Values estimated by a neural network for real and hypothetical materials (not calculations).

We ran ML-r2SCAN meta-GGA on the (110) surface of Sb2HgGa (Fm-3m) and found that its surface energy σ is 0.28 J/m2.

We ran ML-HSE06 with spin–orbit coupling on In0.25Al0.125Ga0.625As/Al0.875In0.125As on AlAs0.25Sb0.75(110) (remark: this method failed a lab check) and found that its ΔE$_{v}$ (In$_{0.25}$Al$_{0.125}$Ga$_{0.625}$As relative to Al$_{0.875}$In$_{0.125}$As) is 0.35 eV.

When a NiTe$_{2}$ contact to single-layer BiOBr is calculated with ML-r2SCAN+rVV10 with HSE06 band edges (remark: this method failed a lab check), the barrier height Φ$_{Bn}$ is -0.15 eV.

When a Cr(110) coating on β-NaFeO2-type LiGaO$_{2}$(100) is calculated with ML-r2SCAN+rVV10 with HSE06 band edges, the barrier height Φ$_{Bn}$ is 1.10 eV.